Surrogate-model predictions

ML-predicted HSE06 hybrid DFT gives a Si–Cu defect pair (Si_Al–Cu_i) in alpha-alumina (R-3c) a binding energy (positive if they attract) (between neutral defects) of 3.42 eV.
ML-predicted HSE06 hybrid DFT predicts that a C–Nb defect pair (C_Si–Nb_Si) in β-silicon nitride (P6_3/m) has a binding energy (positive if they attract) (C_Si(-2) + Nb_Si(-1) → C_Si–Nb_Si(-3)) of 1.32 eV.